Approximate values from a learned model for materials that may not exist

## Ga2O3 (space group R-3c), (10-11) surface, from the bulk band edges
ML-HSE06 results
ionization potential (IP): 9.27 eV

## film of orthorhombic MoGe2(001) on rhombohedral RbLaO2(0001)
ML-r2SCAN+rVV10 results
remark: this method failed a lab check
work of separation: 0.40 J/m²